Approximate values from a learned model for known or invented materials

Q: What does ML-DFT-r2SCAN give for the (001) surface of Sr2InGaO5 (space group P-1)?
A: The surface energy σ is 1.09 J/m2.

Task: estimate the ML-DFT-r2SCAN result for MoTaC$_{2}$ (space group #194).
Answer: G 182 GPa

Q: What does ML-r²SCAN+rVV10 give for Mo$_{2}$BrO$_{4}$F$_{9}$ (space group #14)?
A: The effective mass of a hole (m*$_{h}$) is 21.6 mₑ.

Q: What does ML-DFT-r2SCAN give for non-crystalline (ZnO)$_{0.772}$(Ga$_{2}$O$_{3}$)$_{0.146}$(In$_{2}$O$_{3}$)$_{0.023}$(SiO$_{2}$)$_{0.058}$ (remark: a learned potential made the glass)?
A: The static relative permittivity ε$_{r}$ is 11.9.

Q: What does ML-r²SCAN+rVV10 with HSE06 band edges give for a hexagonal ScB$_{2}$ (11-20)/cubic ZnS (110) Schottky contact (remark: this method failed a lab check)?
A: The φ$_{Bn}$ is 1.25 eV.

Task: estimate the ML-r²SCAN+U+rVV10 result for Ca2MnSrCl8 (space group P2/m).
Answer: effective mass of electrons 3.6 mₑ

Q: What does ML-r²SCAN+D3 give for non-crystalline As$_{18}$Te$_{16}$Se$_{66}$ (remark: a learned potential made the glass)?
A: The energy of formation per atom is 0.05 eV atom⁻¹.

Task: estimate the ML-DFT-r2SCAN result for ScAcO$_{2}$S (space group #99).
Answer: effective mass of electrons 0.85 mₑ